Calculated results with some random noise added

When a complex of silicon at a hafnium site and a hafnium vacancy in monoclinic HfO2 is calculated with approximate HSE06 (remark: Si_Hf–v_Hf can rearrange into a lower defect), the energy lowering upon pairing, Si_Hf(0) + v_Hf(-3) → Si_Hf–v_Hf(-3) is 2.29 eV.